{"formula": "hexagonal NbNi2", "sg": "#194", "xc": "ML-DFT-r2SCAN", "J_s [T]": 0.274}